Pd(001) on MgWO4(010) / ML-r2SCAN+rVV10 (remark: this method failed a lab check) / ideal work of separation (W_sep): 0.85 J/m2
Pb(001) on SnO2(110) (rutile structure) / ML-r2SCAN+rVV10 (remark: this method failed a lab check) / ideal work of separation (W_sep): 1.05 J/m2
Sr(111) on C54-structured TiSi2(111) / ML-r2SCAN+rVV10 (remark: this method failed a lab check) / ideal work of separation (W_sep): 1.79 J/m2
Bi(0001) on NbC(110) (rock salt structure) / ML-r2SCAN+rVV10 (remark: this method failed a lab check) / ideal work of separation (W_sep): 1.53 J/m2